Approximate values from a learned model for materials that may not exist:

We ran ML-r2SCAN with HSE06's shift on amorphous Si15Se64S21 (at.%) (remark: a learned potential made the glass; this method failed a lab check) and found that its estimated E_Tauc is 1.81 eV.
When amorphous In2O3–B2O3–P2O5 (38 mol% In2O3, 37 mol% B2O3, 25 mol% P2O5) is calculated with ML-r2SCAN with HSE06's shift (remark: a learned potential made the glass; this method failed a lab check), the estimated E_Tauc is 4.37 eV.
We ran ML-r2SCAN with HSE06's shift on amorphous HfO2–SiO2–TiO2 (63 mol% HfO2, 31 mol% SiO2, 6 mol% TiO2) (remark: a learned potential made the glass; this method failed a lab check) and found that its estimated E_Tauc is 4.63 eV.
We ran ML-r2SCAN with HSE06's shift on amorphous Ti11Se89 (at.%) (remark: a learned potential made the glass; this method failed a lab check) and found that its estimated E_Tauc is 1.38 eV.
When amorphous Ni35Te65 (at.%) is calculated with ML-r2SCAN with HSE06's shift (remark: a learned potential made the glass; this method failed a lab check), the estimated E_Tauc is 1.23 eV.
When amorphous La2O3–ZrO2–TiO2 (37 mol% La2O3, 41.1 mol% ZrO2, 21.9 mol% TiO2) is calculated with ML-r2SCAN with HSE06's shift (remark: a learned potential made the glass; this method failed a lab check), the estimated E_Tauc is 4.72 eV.
We ran ML-r2SCAN with HSE06's shift on amorphous Sn60Hf40 oxide (remark: a learned potential made the glass; this method failed a lab check) and found that its estimated E_Tauc is 3.30 eV.
We ran ML-r2SCAN with HSE06's shift on amorphous SiO2–Ga2O3 (81.7 mol% SiO2, 18.3 mol% Ga2O3) (remark: a learned potential made the glass; this method failed a lab check) and found that its estimated E_Tauc is 5.05 eV.